Formula & Symmetry & System & Method & Remark & Defect formation energy at mid-gap [eV] \\
\hline
monoclinic antimony(III) sulfide (Sb2S3) & P2_1/c & Br_S, Δμ at the growth limit of lowest defect ΔHf & ML-r2SCAN+rVV10 with HSE06 band edges & further charges may be stable & 0.8 \\
triclinic K3GaAs2 & P-1 & Mo_Ga, Δμ at the growth limit of lowest defect ΔHf & ML-r2SCAN+rVV10 with HSE06 band edges & further charges may be stable & 1.1 \\
tetragonal TiSnO4 & I4_1md & H_i, Δμ at the growth limit of lowest defect ΔHf & ML-r2SCAN with HSE06 band edges & further charges may be stable & -0.3 \\
rhombohedral InAl(BO3)2 & R-3 & V_O, Δμ at the growth limit of lowest defect ΔHf & ML-r2SCAN with HSE06 band edges & further charges may be stable & 2.5 \\